Values estimated by a neural network for real and hypothetical materials:

We ran ML-r2SCAN meta-GGA on the Sr–Nb exchange defect in Ba3SrNb2O9 [P-3m1] (charge: 0) and found that its energy cost of swapping two nearby atoms is 2.86 eV.
When the Mo–Zn exchange defect in Mo6Zn7 [R-3m] (charge: 0) is calculated with ML-r2SCAN meta-GGA, the energy cost of swapping two nearby atoms is 1.41 eV.
When V and S on each other's sites in NaVS2 [R-3m] (charge: 0) is calculated with ML-r2SCAN+rVV10, the energy cost of swapping two nearby atoms is 6.24 eV.
We ran ML-r2SCAN meta-GGA on the La–Pd exchange defect in LaPdGeP [P4/nmm] (charge: 0) and found that its energy cost of swapping two nearby atoms is 3.98 eV.
We ran ML-r2SCAN+U on V and Nb on each other's sites in Nb6V2O7 [Fm-3m] (charge: 0) and found that its energy cost of swapping two nearby atoms is 0.80 eV.
When the Re–Cd exchange defect in Ti5Cd6Re3O13 [I-42m] (charge: 0) is calculated with ML-r2SCAN meta-GGA, the energy cost of swapping two nearby atoms is 3.35 eV.
When the Co–Ru exchange defect in La9Co3Ru4N4O14 [R3m] (charge: 0) is calculated with ML-r2SCAN meta-GGA, the energy cost of swapping two nearby atoms is 0.11 eV.
When the Sc–Pd exchange defect in Sc7Pd [Cmcm] (charge: 0) is calculated with ML-r2SCAN meta-GGA, the energy cost of swapping two nearby atoms is 0.96 eV.
We ran ML-r2SCAN meta-GGA on the Nd–Y exchange defect in NdYSO2 [Cmc2_1] (charge: 0) and found that its energy cost of swapping two nearby atoms is 0.27 eV.
We ran ML-r2SCAN meta-GGA on the Sc–N exchange defect in ordered Sc0.125In0.875N [P3m1] (charge: 0) and found that its energy cost of swapping two nearby atoms is 7.19 eV.
We ran ML-r2SCAN meta-GGA on the N–C exchange defect in Si4CN4 [Pna2_1] (charge: 0) and found that its energy cost of swapping two nearby atoms is 0.37 eV.
We ran ML-r2SCAN meta-GGA on the Ga–In exchange defect in InGaS3 [P6_3/mmc] (charge: 0) and found that its energy cost of swapping two nearby atoms is 0.91 eV.
When the Be–Mg exchange defect in MgBeTe2 [R3m] (charge: 0) is calculated with ML-r2SCAN+rVV10, the energy cost of swapping two nearby atoms is -0.23 eV.
We ran ML-r2SCAN meta-GGA on the Ge–Mg exchange defect in Mg2Ir5GeB2 [P4/mbm] (charge: 0) and found that its energy cost of swapping two nearby atoms is 2.05 eV.
When the Pt–Sn exchange defect in CsPt2Sn3 [P-3m1] (charge: 0) is calculated with ML-r2SCAN meta-GGA, the energy cost of swapping two nearby atoms is 1.98 eV.
When the Nb–Cr exchange defect in Nb3CrPd4 [Pmmm] (charge: 0) is calculated with ML-r2SCAN meta-GGA, the energy cost of swapping two nearby atoms is 0.11 eV.
We ran ML-r2SCAN meta-GGA on the Ga–Mo exchange defect in Mo3Ga2C [P4_132] (charge: 0) and found that its energy cost of swapping two nearby atoms is 1.75 eV.
When the Al–In exchange defect in ordered In0.5Al0.5N [Pmc2_1] (charge: 0) is calculated with ML-r2SCAN meta-GGA, the energy cost of swapping two nearby atoms is 0.12 eV.
When the Ca–Ni exchange defect in BaSr6Ca3Ni12Ir [R-3m] (charge: 0) is calculated with ML-r2SCAN meta-GGA, the energy cost of swapping two nearby atoms is 1.71 eV.
When the Pd–Au exchange defect in HfPdAuZn [F-43m] (charge: 0) is calculated with ML-r2SCAN meta-GGA, the energy cost of swapping two nearby atoms is 0.07 eV.
When the B–O exchange defect in PdTaBO6 [P4_2/m] (charge: 0) is calculated with ML-r2SCAN meta-GGA, the energy cost of swapping two nearby atoms is 9.18 eV.
When the Sc–Ge exchange defect in Sc2GeSe [Cmcm] (charge: 0) is calculated with ML-r2SCAN meta-GGA, the energy cost of swapping two nearby atoms is 4.71 eV.
When the Er–Y exchange defect in Lu2ErYP4 [P2/m] (charge: 0) is calculated with ML-r2SCAN meta-GGA, the energy cost of swapping two nearby atoms is -0.01 eV.
When the Y–Mg exchange defect in Y11Mg9Cu4 [Cmmm] (charge: 0) is calculated with ML-r2SCAN meta-GGA, the energy cost of swapping two nearby atoms is 0.79 eV.